Machine-learned estimates follow: all values approximate what the named method would give, and none is a calculation or measurement. Some random noise has been added.

For the E<sub>bind</sub> for neutral defects (isolated defects minus complex) of the phosphorus–hydrogen complex (PGe–HO) in rutile GeO<sub>2</sub>, ML-predicted DFT-HSE06 yields 1.1 eV.
Turning to a vacant Ti site next to interstitial Mn (Va_Ti–Mn_i) in anatase TiO2, the ML-predicted DFT-HSE06 Eb for neutral pair from neutral constituents (positive if bound) amounts to about 7.10 eV.
The table lists the ML-predicted DFT-HSE06 complex binding energy (neutral pair from neutral constituents, energy released on pairing) for W replacing Hf complexed with a Zr interstitial in m-hafnium dioxide as 4.4 eV.
ML-predicted DFT-HSE06 puts the pair binding energy for neutral defects (positive means attraction) for Mn replacing Si paired with Ga replacing N in sinoite (Si<sub>2</sub>N<sub>2</sub>O) at 2.7 eV.
We report the ML-predicted r²SCAN+rVV10 work of separation after relaxation for a layer of NiAl (110) on a substrate of TiO2-terminated SrTiO3 (001) with C at 1/2 monolayer coverage sandwiched between them (remark: this method failed a lab check: a work of adhesion's change between two substrates) as 1.05 J/m2.
Next is the Co interstitial held at the Bi4V cluster in Ge, where ML-predicted DFT-HSE06 puts the sequential binding energy (energy with which the preformed neutral cluster holds one further neutral interstitial) at 0.8 eV.
ML-predicted DFT-r2SCAN predicts the segregation energy (best interface site versus semiconductor bulk, negative values favour pile-up) for a single In atom replacing Si at the SiGe (110) face beneath a layer of Sn (white tin) (remark: an idealized interface) to be -0.54 eV.
The ML-predicted DFT-HSE06 binding energy E_b (neutral pair from neutral constituents, energy released on pairing) for an interstitial chromium atom next to a manganese-on-germanium substitution in zincblende Si0.5Ge0.5 (atomically ordered alloy) is 2.29 eV.
Based on ML-predicted DFT-r2SCAN, the interfacial work of separation (both surfaces relaxed, impurity retained by the one that binds it more strongly) for BiOCl (001) coated with Pt (001), with 11.9 atoms of O per square nanometre at the boundary (remark: not checked against measurements) is estimated at about 0.1 J/m2.
The ML-predicted DFT-r2SCAN functional places the segregation energy (dopant energy at the best interface site minus that inside the semiconductor) for an interstitial H atom where Sc (hcp) meets Si (001) (remark: an idealized interface) at -2.03 eV.
System: CuPd (110) on tetragonal zirconia-structured HfO2 (101) with 5.6 atoms of F per square nanometre where the two meet (remark: this method failed a lab check: a work of adhesion's change between two substrates); functional: ML-predicted r²SCAN+rVV10; work of separation (relaxed, with the impurity staying on whichever surface gives the lower energy): 1.25 J/m2.
Turning to the CZnV cluster in Si-I, the ML-predicted DFT-HSE06 total binding energy (neutral cluster relative to all its separate neutral parts, positive if bound) amounts to about 2.46 eV.
In the case of a C–Ru defect pair (CF–RuCa) in fluorite calcium fluoride, the binding energy (positive if they attract) (between neutral defects) from ML-predicted DFT-HSE06 is 8.4 eV.
For Ag on the Al site neighboring Nb on the Al site in θ-Al2O3 (C2/m, no. 12), the ML-predicted DFT-HSE06 pairing energy (positive = bound) for neutral defects is 5.7 eV.
The ML-predicted DFT-HSE06 result for the pairing energy for neutral defects (positive if bound) of Re on Sr's site next to W on Ti's site in tetragonal SrTiO3 (I4/mcm) is about 2.11 eV.
The predicted binding energy (positive if they attract) (between neutral defects) for the Ba-B pair (Ba(Zn)–B(i)) in zinc-blende ZnS, using ML-predicted DFT-HSE06, is about 0.71 eV.
